Surrogate-model predictions for known or invented materials (not simulated directly)

| formula | symmetry | case | theory | remark | result |
|---|---|---|---|---|---|
| La$_{2}$SeS$_{2}$ | R$\bar{3}$m | temperature: 300 | ML-r2SCAN+rVV10 | - | mean κ$_{lat}$ at 300 K with no phonon–isotope scattering (r2SCAN phonon BTE) 4 W m-1 K-1 |
| Li$_{3}$In$_{3}$Ge$_{2}$ | P6$_{3}$/mcm | - | ML-DFT-r2SCAN | - | G 15 GPa |
| CuMgCl$_{4}$ | P2$_{1}$/c | - | ML-r2SCAN+rVV10 | - | effective mass of holes 6 m_e |
| junction between KTa0.75Nb0.25O3 and BiAl0.25Sc0.75O3 on AgNbO3(001) | - | - | an ML model of a dielectric-dependent hybrid+SOC | this method failed a lab check | VBO (first layer relative to the second layer) -1.0 eV |
| amorphous Al$_{0.88}$Ti$_{0.12}$O$_{1.56}$ | - | - | ML-r2SCAN with HSE06's shift | a learned potential made the glass; this method failed a lab check | predicted Tauc bandgap E$_{g}$ 4.3 eV |
| BaPbO2 | C2/c | neutral Pb vacancy, Pb-rich | ML-DFT-r2SCAN | - | ΔE$_{f}$ 3.7 eV |
| BiCr$_{2}$GeO$_{8}$ | Cmmm | - | ML-r2SCAN+U | - | G 108 GPa |
| YTaO$_{4}$ (010) [P2/c] covered by ScB$_{2}$ (10$\bar{1}$1) [P6/mmm] | - | - | ML-r2SCAN+rVV10 with HSE06 band edges | this method failed a lab check | Schottky barrier to the conduction band 0.7 eV |
| Ba$_{2}$YGaS$_{5}$ (201) | Cmc2$_{1}$ | - | ML-DFT-r2SCAN | - | surface energy γ 0.6 J/m^2 |
| N2C3Te3 | P3m1 | - | ML-r2SCAN+rVV10 | - | compression modulus 18 GPa |
| Sc4BeMn3O2 | P-6m2 | (11-28) surface | ML-DFT-r2SCAN | - | electron work function 3.3 eV |
| Mn$_{2}$TeO$_{6}$ | P2$_{1}$/c | - | ML-DFT-HSE06 | - | predicted energy gap 2.0 eV |
| CaCo$_{12}$Sb$_{7}$Au | P2$_{1}$/m | - | ML-DFT-r2SCAN | - | predicted energy gap 0.0 eV |
| Ba$_{2}$TeW$_{4}$O$_{15}$ | P6$_{3}$ | - | ML-DFT-r2SCAN | - | predicted energy gap 2.9 eV |
| In$_{x}$Ga$_{1-x}$Sb (x = 0.1875)/In$_{x}$Ga$_{1-x}$Sb (x = 0.875) heterostructure on a (110) In$_{0.5}$Al$_{0.5}$Sb substrate | - | - | ML-HSE06+SOC | this method failed a lab check | VBO (first layer relative to the second layer) -0.1 eV |
| GdScS$_{2}$Cl$_{2}$ | Pc | - | ML-r2SCAN+rVV10 | - | electron effective mass 5 m_e |
| amorphous In53Y30Nb17 oxide | - | - | ML-r2SCAN+rVV10 | a learned potential made the glass | E$_{form}$ -2.6 eV atom⁻¹ |
| K$_{2}$Ho$_{2}$WO$_{4}$(AsO$_{4}$)$_{2}$ | P2$_{1}$2$_{1}$2$_{1}$ | - | ML-PBE0 | - | optical permittivity ε$_{opt}$ 2.8 |
| CuAu (101)/ThO$_{2}$ (110) (fluorite structure) stack | - | - | ML-r2SCAN+rVV10 | this method failed a lab check | ideal work of separation (W$_{sep}$) 0.9 J/m^2 |
| In$_{3}$Ga$_{2}$Bi (110) | Pn$\bar{3}$m | - | ML-DFT-r2SCAN | - | electron work function 4.1 eV |
| CaSc$_{3}$Zn$_{4}$ | P4/mmm | - | ML-DFT-r2SCAN | - | electron-phonon resistivity at 300 K 26 uOhm cm |
| La$_{10}$SbTe$_{6}$IrRu$_{3}$ | Pbam | neutral La vacancy, La-rich regime | ML-DFT-r2SCAN | - | ΔE$_{f}$ 3.3 eV |
| amorphous Ti51Si49 oxynitride with 33% N | - | - | ML-DFT-r2SCAN | a learned potential made the glass | E$_{form}$ -2.3 eV atom⁻¹ |
| AlAs0.5625Sb0.4375/In0.75Al0.25As0.9375Sb0.0625 on GaSb(110) | - | - | ML-HSE06+SOC | this method failed a lab check | CBO (second layer relative to the first layer) -0.9 eV |